## K3TiO3(NH2) in P3
ML-r²SCAN results
static k value: 7.3

## AgMnSeF in #87, neutral silver vacancy, Ag-rich
ML-r²SCAN results
formation enthalpy: 0.48 eV